Estimates, from a fitted model

For each compound: ML-estimated low-frequency dielectric constant; ML-estimated highest optical mode frequency [cm⁻¹]
rhombohedral Sr3PrNb3O12 (R-3) | 36.9, 845
KMnMo2O8 | 7.9, 962
YbLaZn3S2O12 | 10.0, 1215
SrHf0.89Ti0.11O3 | 34.3, 814
Sr2LaSbO6 | 17.8, 700
Fe1.01Se0.2S0.8 | 16.5, 368
Gd0.6Er0.4AsO4 | 10.3, 891
ZnFe2Si2NiO9 | 10.8, 960
HoCr2AsO6 | 17.4, 778
Fe2SO6 | 12.1, 1227
DyYO3 | 16.8, 621
Ca0.08Sr0.92MnO3 | 55, 651
Zr3SnO8 | 22.2, 746
YSc2GaO6 | 15.4, 699
Ba2Mg2CoGe2S9 | 10.2, 452
KTa0.49Nb0.51O3 | 572, 633